Within ML-r2SCAN+rVV10, Na10Se4O [I4/m] is found to have a hole mass of 4.5 m_e.